amorphous Se59La41 oxide | ML-r2SCAN+rVV10 (remark: a learned potential made the glass) | mass density (ρ): 5.00 g/cm3
ScB₁₂/Si(111) Schottky contact | ML-DFT (r2SCAN) | areal energy density of the interface: 1.32 J/m²